Surrogate-model predictions

niobium disilicide (0001) on top of Zr3O(0001) by ML-predicted r2SCAN+rVV10 → W_sep 4.29 J/m²
diyttrium carbide (10-14) on top of Ta5B6(010) by ML-predicted r2SCAN+rVV10 → W_sep 3.33 J/m²
LaRh2(110) on top of Y5Ge3(10-10) by ML-predicted r2SCAN+rVV10 → W_sep 3.12 J/m²
P4/mcc TaTe4(100) on P2/c ScNbO4(11-1) by ML-predicted r2SCAN+rVV10 (remark: this method failed a lab check: work of separation) → W_sep 0.4 J/m²